molybdenum containing dissolved oxygen at 600 kelvin | ML-DFT (r2SCAN) | grain boundary segregation free energy -2.68 eV
vanadium(10-10) surface in P6<sub>3</sub>/mmc | ML-DFT (r2SCAN) | surface energy γ 2.64 J m⁻²
amorphous SiO2/HfO2 with an oxide layer of 50% La and 50% Ta | ML-DFT (r2SCAN) (remark: a learned potential made the glass; this method failed a lab check; the HfO2 is largely crystalline) | ΔV<sub>th</sub> -0.363 V
Er2Si2O7 in Fd-3m | ML-r2SCAN+U | K<sub>0</sub> 251 GPa
Be<sub>17</sub>Y<sub>2</sub>(10-17) surface in R-3m | an ML model of the study of adsorption in HSE06 (starting from r2SCAN+rVV10's structures) | E<sub>ads</sub> of CO (HSE06) -2.12 eV
TaNaSe<sub>2</sub> in P-6m2 | ML-DFT (r2SCAN) | ion-clamped dielectric constant (r²SCAN) 11.0
TlZr<sub>2</sub>YO<sub>7</sub>(111) surface in Fd-3m | ML-DFT (r2SCAN) | surface energy γ 0.98 J m⁻²
zircon-type ZrSiO<sub>4</sub>(101) with a Li(110) overlayer | ML-r2SCAN+rVV10 with HSE06 band edges | n-type barrier height 1.45 eV
HfNiP in P-62m | ML-DFT (r2SCAN) | plasma energy 2.98 eV
Be<sub>21</sub>Sc<sub>2</sub>As<sub>2</sub>C<sub>9</sub>N<sub>2</sub>(10-1) surface in P2<sub>1</sub>/c | ML-DFT (r2SCAN) | ionization potential (IP) 3.50 eV
LaSO<sub>5</sub>H in P2<sub>1</sub>/c | ML-DFT (r2SCAN) | electronic dielectric constant 3.03
Tl/6H-SiC(0001) | ML-r2SCAN with HSE06 band edges (remark: this method failed a lab check) | n-type barrier height 0.88 eV
LaGa<sub>2</sub>(0001) [P6/mmm]/KTaO<sub>3</sub>(100) [Pm-3m] junction | ML-r2SCAN+rVV10 (remark: this method failed a lab check) | W<sub>sep</sub> 1.24 J m⁻²
cesium cadmium chloride in P6<sub>3</sub>/mmc, Cd-on-Cs antisite (Cd<sub>Cs</sub>) | ML-hybrid DFT (HSE06) (remark: further charges may be stable) | acceptor ionization energy (1−/0) 3.35 eV
Al0.0625Ga0.9375P/GaAs on GaP(110) | ML-HSE06+SOC (remark: this method failed a lab check) | barrier height for electrons going from Al<sub>0.0625</sub>Ga<sub>0.9375</sub>P to GaAs -0.22 eV
Bi<sub>2</sub>BaRaFr<sub>2</sub> in Pmc2<sub>1</sub> | ML-r2SCAN+rVV10 | predicted band gap 0.55 eV
crystalline Sc<sub>3</sub>Hf/amorphous ZrO<sub>2</sub> interface | ML-DFT (r2SCAN) (remark: a learned potential made the glass) | ideal work of separation with unrelaxed surfaces 5.07 J m⁻²
AuBa<sub>2</sub>Se in Pmmn | ML-r2SCAN+rVV10 | elastic shear modulus 16.7 GPa
M′-fergusonite-type YTaO<sub>4</sub>(−111) with a CuPd(110) overlayer | ML-r2SCAN+rVV10 (remark: this method failed a lab check) | W<sub>sep</sub> 1.02 J m⁻²
InPoI in P2<sub>1</sub>/c | ML-r2SCAN+rVV10 (remark: without LO-TO splitting) | maximum zone-center phonon frequency (no LO-TO splitting) 181 cm⁻¹
Ni12Si3P in I41/amd | ML-DFT (r2SCAN) | predicted band gap 0.00 eV
SnCaO<sub>2</sub> in C2/c | ML-DFT (r2SCAN) | total (electronic + ionic) dielectric constant 15.8
MgRaLa2O in P4/mmm, No. 123, paired Mg-on-Ra and Ra-on-Mg antisites, charge: 0 | ML-DFT (r2SCAN) | total energy change on exchanging the positions of two nearby atoms 1.68 eV
Nb in Im-3m, dilute Mn solute | ML-DFT (r2SCAN) | heat of solution with respect to the pure elemental solute 0.19 eV